MgTi(BiO3)2 (space group No. 148), (10-14) surface plane by ML-r2SCAN+U → surface energy 0.89 J/m2
C4N4S3 (space group R32) by ML-r2SCAN → electronic permittivity by r2SCAN 3.48
Cu2HgZn5Lu2Te10 (space group No. 5), (12-1) surface plane by ML-r2SCAN+rVV10 → surface energy 0.46 J/m2
Na7NbO6 (space group No. 146) by ML-r2SCANh (remark: without LO-TO splitting) → top optical phonon 673 cm-1